Estimated by a model fitted to DFT

## rutile SnO2 (space group P42/mnm, no. 136), substitutional C on the O site complexed with a F interstitial
estimated hybrid DFT (HSE06) results
remark: shallow levels aren't counted
E(+4/+3) - E_VBM: 1.05 eV

## zircon-type ZrSiO4 (space group I41/amd, no. 141), diffusion of interstitial Be, q = +2
estimated DFT (r2SCAN) results
migration barrier: 0.39 eV

## anatase TiO2, substitutional Cl on the O site complexed with a Ni interstitial
estimated hybrid DFT (HSE06) results
binding energy (positive = bound) for neutral defects: 0.1 eV

## AlN, substitutional As on the N site complexed with substitutional Zn on the Al site
ML-estimated hybrid DFT (HSE06) results
binding energy (positive = bound) for (As_N-Zn_Al) (q = -1) from As_N (q = 0) + Zn_Al (q = -1): 0.24 eV

## α-Al2O3, substitutional Br on the O site complexed with substitutional P on the Al site
ML-hybrid DFT (HSE06) results
remark: shallow levels aren't counted
E(−3/−5) - E_VBM: 7.88 eV

## Pt, V_Pt-mediated Ga_Pt diffusion
ML-predicted DFT (r2SCAN) results
migration barrier: 1.21 eV

## monoclinic ZrO2, substitutional Mn on the Zr site complexed with substitutional Si on the Zr site
ML-hybrid DFT (HSE06) results
remark: shallow levels aren't counted
E(−2/−3) - E_VBM: 4.94 eV

## monoclinic HfO2 (space group P21/c, no. 14), substitutional Br on the O site complexed with substitutional C on the O site
ML-hybrid DFT (HSE06) results
remark: shallow levels aren't counted
E(+5/+3) - E_VBM: 2.49 eV

## zinc-blende InP (space group F-43m), C on P's site next to Sc on In's site
ML-predicted hybrid DFT (HSE06) results
binding energy (positive = bound) for n-type limit, EF = Ec: -0.03 eV

## GaAs, H interstitial complexed with a H interstitial
ML-predicted hybrid DFT (HSE06) results
binding energy (positive = bound) for neutral defects: 2.78 eV

## zinc-blende ZnS (space group F-43m, no. 216), V_Zn-mediated W_Zn diffusion, q = -1
surrogate DFT (r2SCAN) results
migration barrier: 1.92 eV

## alpha-quartz SiO2 (space group P3221), Ag on Si's site next to interstitial O
ML-hybrid DFT (HSE06) results
remark: shallow levels aren't counted
E(0/−1) - E_VBM: 1.86 eV